BaCl2 (100) (Pnma) with a NaInS2 (10-14) (R-3m) overlayer by ML-r²SCAN+rVV10 (remark: this method failed a lab check) => ideal work of separation (W_sep) 0.41 J m-2
Ca2HfZrS6(101) surface [Pnma, no. 62] by ML-r²SCAN+D4 => γ_surf 0.76 J m-2
MgSc2SiN4 [P21/m], (10-1) surface by ML-r2SCAN => ionization potential 4.08 eV
PbTaF7 [P21/m, no. 11] by ML-r²SCAN0 => static relative permittivity 18.6